- cubic BeS(110) on monoclinic GaTe(20-1): ML-r2SCAN+rVV10 with HSE06 band edges hole barrier from BeS into GaTe -2.03 eV
- cubic HfO2(111) on orthorhombic LiC(011): ML-r2SCAN+rVV10 with HSE06 band edges hole barrier from HfO2 into LiC -0.64 eV
- monoclinic Ga2Se3(010) on orthorhombic perovskite NaMgF3(001): ML-r2SCAN+rVV10 with HSE06 band edges hole barrier from Ga2Se3 into NaMgF3 5.29 eV
- P-4m2 HgCdTe2(100) [zincblende (110)] on F-43m NbFeSb(110): ML-r2SCAN+rVV10 with HSE06 band edges hole barrier from HgCdTe2 into NbFeSb -0.42 eV
- R-3 ScCl3(0001) on Pnma Ba3SiO(010): ML-r2SCAN+rVV10 with HSE06 band edges hole barrier from ScCl3 into Ba3SiO -4.23 eV
- orthorhombic Sc2Se3(001) on cubic InP(110): ML-r2SCAN+rVV10 with HSE06 band edges hole barrier from Sc2Se3 into InP -0.03 eV
- cubic K2Pt(110) on cubic antiperovskite K3AuO(110): ML-r2SCAN+rVV10 with HSE06 band edges hole barrier from K2Pt into K3AuO 0.04 eV
- cubic CdSe(100) on rock-salt MgO(100): ML-r2SCAN+rVV10 with HSE06 band edges hole barrier from CdSe into MgO 1.55 eV
- trigonal HfS2(0001) on tetragonal CsAuCl3(001): ML-r2SCAN+rVV10 with HSE06 band edges hole barrier from HfS2 into CsAuCl3 -1.30 eV
- hexagonal TlInS2(0001) on tetragonal MnF2(100): ML-r2SCAN+rVV10 with HSE06 band edges hole barrier from TlInS2 into MnF2 2.83 eV
- rhombohedral RbTbS2(10-11) on orthorhombic Sn2S3(001): ML-r2SCAN+rVV10 with HSE06 band edges (remark: 4f levels left out) hole barrier from RbTbS2 into Sn2S3 -0.68 eV
- tetragonal ZnGeP2(100) on orthorhombic Ca3SiO(110): ML-r2SCAN+rVV10 with HSE06 band edges hole barrier from ZnGeP2 into Ca3SiO -0.71 eV
- cuprite Cu2O(110) on monoclinic Y2MoO6(010): ML-r2SCAN+rVV10 with HSE06 band edges hole barrier from Cu2O into Y2MoO6 2.08 eV
- R-3m NaYS2(0001) on P21/c Ba2Bi2O5(100): ML-r2SCAN+rVV10 with HSE06 band edges hole barrier from NaYS2 into Ba2Bi2O5 0.59 eV
- tetragonal Ba3In2O6(001) on rhombohedral KTbS2(10-14): ML-r2SCAN+rVV10 with HSE06 band edges (remark: 4f levels left out) hole barrier from Ba3In2O6 into KTbS2 -1.21 eV
- triclinic HfZrO4(101) [baddeleyite (-101)] on cubic Y3Al5O12(110): ML-r2SCAN+rVV10 with HSE06 band edges hole barrier from HfZrO4 into Y3Al5O12 0.36 eV
- rhombohedral RbTbSe2(0001) on tetragonal Cu2CdSiTe4(001): ML-r2SCAN+rVV10 with HSE06 band edges (remark: 4f levels left out) hole barrier from RbTbSe2 into Cu2CdSiTe4 0.86 eV
- cubic ScN(100) on rhombohedral InGaZnO4(11-20): ML-r2SCAN+rVV10 with HSE06 band edges hole barrier from ScN into InGaZnO4 2.04 eV
- cubic BaS(100) on trigonal SrMg2Bi2(0001): ML-r2SCAN+rVV10 with HSE06 band edges hole barrier from BaS into SrMg2Bi2 -2.80 eV
- P-3m1 MgCl2(0001) on Pnma La2TiO5(001): ML-r2SCAN+rVV10 with HSE06 band edges hole barrier from MgCl2 into La2TiO5 -3.05 eV
- rhombohedral KTbS2(0001) on rock-salt MgO(100): ML-r2SCAN+rVV10 with HSE06 band edges (remark: 4f levels left out) hole barrier from KTbS2 into MgO 3.71 eV
- cubic CsPbBr3(100) on orthorhombic YCuS2(001): ML-r2SCAN+rVV10 with HSE06 band edges hole barrier from CsPbBr3 into YCuS2 0.72 eV
- cubic PbS(110) on double perovskite Ca3WO6(001): ML-r2SCAN+rVV10 with HSE06 band edges hole barrier from PbS into Ca3WO6 2.98 eV
- trigonal BaMg2As2(10-11) on orthorhombic BaSiO3(001), coincidence cell 2: ML-r2SCAN+rVV10 with HSE06 band edges hole barrier from BaMg2As2 into BaSiO3 3.79 eV